Estimated by a model fitted to DFT

- 4H-SiC, gallium at the silicon position paired with tin at the silicon position: ML-predicted DFT-HSE06 binding energy Eb for Ga(Si) (q = 0) + Sn(Si) (q = 0) -> (Ga(Si)-Sn(Si)) (q = 0) (positive means attraction) 0 eV
- 2H-MoS2, arsenic at the sulfur position paired with titanium at the molybdenum position: surrogate DFT-HSE06 binding energy Eb for Fermi level in the middle of the gap (positive means attraction) -0.14 eV
- bixbyite In2O3, beryllium at the indium position paired with lutetium at the indium position: ML-estimated DFT-HSE06 (remark: shallow levels aren't counted) ε(0/1-) − Ev 1.24 eV
- anatase TiO2 (#141), copper at the titanium position paired with indium at the titanium position: ML-predicted DFT-HSE06 binding energy Eb for Cu(Ti) (q = -2) + In(Ti) (q = -1) -> (Cu(Ti)-In(Ti)) (q = -3) (positive means attraction) -0.04 eV
- baddeleyite-type HfO2, aluminum at the hafnium position paired with sodium at the hafnium position: ML-DFT-HSE06 (remark: shallow levels aren't counted) ε(0/1-) − Ev 0.94 eV
- MgO (Fm-3m), Ba on Mg's site next to interstitial Li: ML-predicted DFT-HSE06 binding energy Eb for Fermi level at the conduction band minimum (positive means attraction) 0.16 eV
- hafnon (HfSiO4), phosphorus at the silicon position paired with tin at the hafnium position: ML-estimated DFT-HSE06 (remark: shallow levels aren't counted) ε(3-/5-) − Ev 7.02 eV
- zinc blende ZnTe, interstitial titanium diffusion, +4 charge state: ML-predicted DFT-r2SCAN migration barrier 1.42 eV
- bulk 2H-WS2, interstitial chlorine diffusion, +1 charge state: ML-DFT-r2SCAN migration barrier 0.88 eV
- α-quartz SiO2 (#154), zinc at the silicon position paired with copper in an interstitial position: estimated DFT-HSE06 binding energy Eb for Zn(Si) (q = 0) + Cu(i) (q = +1) -> (Zn(Si)-Cu(i)) (q = +1) (positive means attraction) 3.22 eV
- c-BN, niobium at the boron position paired with oxygen in an interstitial position: ML-DFT-HSE06 binding energy Eb for Nb(B) (q = 0) + O(i) (q = -1) -> (Nb(B)-O(i)) (q = -1) (positive means attraction) 3.31 eV
- wurtzite AlN (#186), calcium at the aluminum position paired with nickel at the aluminum position: surrogate DFT-HSE06 binding energy Eb for neutral defects (positive means attraction) 0.55 eV
- c-Si, carbon in an interstitial position paired with sodium in an interstitial position: estimated DFT-HSE06 binding energy Eb for C(i) (q = -1) + Na(i) (q = +1) -> (C(i)-Na(i)) (q = 0) (positive means attraction) 1.07 eV
- fcc Al, aluminum-vacancy-assisted migration of aluminum-site yttrium: ML-predicted DFT-r2SCAN migration barrier 1.26 eV
- α-quartz GeO2, interstitial silver diffusion, +2 charge state: surrogate DFT-r2SCAN migration barrier 0.25 eV
- wurtzite BeO (#186), magnesium at the beryllium position paired with magnesium at the beryllium position: ML-estimated DFT-HSE06 binding energy Eb for neutral defects (positive means attraction) -0.07 eV